Surrogate-model predictions

* cubic Nb₃Au(111) deposited on trigonal CaMg₂N₂(0001): ML-r²SCAN+rVV10 (remark: this method failed a lab check: work of separation) work of separation 2.5 J/m2
* orthorhombic Cu₃Al(021) deposited on tetragonal BaO₂(001): ML-r²SCAN+rVV10 (remark: this method failed a lab check: work of separation) work of separation 1.5 J/m2
* Fm-3m HfB12(110) on Pnma Ru2Si(010): ML-r²SCAN+rVV10 work of separation 5.1 J/m2
* I4/mcm Mo2B(101) on P6/mmm HfB2(0001): ML-r²SCAN+rVV10 work of separation 5.4 J/m2
* tetragonal Mo₂B(001) deposited on cubic Ac(100): ML-r²SCAN+rVV10 work of separation 2.9 J/m2
* trigonal Ta₂N(0001) deposited on orthorhombic BaSi₂O₅(100): ML-r²SCAN+rVV10 (remark: this method failed a lab check: work of separation) work of separation 0.3 J/m2
* hexagonal NbGe₂(101̄0) deposited on monoclinic ZnV₂O₆(001): ML-r²SCAN+rVV10 (remark: this method failed a lab check: work of separation) work of separation 1.7 J/m2
* rhombohedral Sr₂NI(101̄4) deposited on hexagonal CaIn₂P₂(101̄2): ML-r²SCAN+rVV10 work of separation 1.2 J/m2
* cubic ZrIr₃(110) deposited on orthorhombic Ca₃Ti₂O₇(100): ML-r²SCAN+rVV10 (remark: this method failed a lab check: work of separation) work of separation 1.4 J/m2
* cubic CoAl(110) deposited on cubic Au(100): ML-r²SCAN+rVV10 work of separation 3.1 J/m2
* cubic ThRh₃(111) deposited on rhombohedral Bi₂Te₃(0001): ML-r²SCAN+rVV10 (remark: this method failed a lab check: work of separation) work of separation 1.8 J/m2
* cubic Ba₃SnO(100) deposited on cubic RuSe₂(100): ML-r²SCAN+rVV10 (remark: this method failed a lab check: work of separation) work of separation 1.6 J/m2